# Learned estimates of DFT results (not first-principles results)

Task: estimate the ML-r2SCAN+rVV10 result for triclinic ordered Cs$_{0.5}$Rb$_{0.5}$ZrS$_{2}$ (P1, #1).
Answer: plasma frequency 1.32 eV